ML estimates for known or invented materials (not calculations):

compound & functional & valence band offset of Ag2ZnSnS4 with respect to SrWO4 [eV] \\
\hline
I-42m Ag2ZnSnS4(103) on I41/a SrWO4(001) & ML-r2SCAN+rVV10 with HSE06 band edges & 3.01 \\